Output of a DFT surrogate for possibly hypothetical materials (not first-principles results):

ML-r2SCAN meta-GGA run on crystalline WC/a-SiO2 stack (remark: a learned potential made the glass) finished: rigid work of separation = 0.63 J/m^2
ML-r2SCAN meta-GGA run on TiCd/a-ZrO2 stack (remark: a learned potential made the glass) finished: rigid work of separation = 2.32 J/m^2
ML-r2SCAN meta-GGA run on crystalline Pt3AlN4 on amorphous HfO2 (remark: a learned potential made the glass) finished: rigid work of separation = 2.20 J/m^2
ML-r2SCAN meta-GGA run on crystalline Rh/a-Al2O3 stack, with 2 interfacial O atoms per nm² (remark: a learned potential made the glass) finished: rigid work of separation = 1.43 J/m^2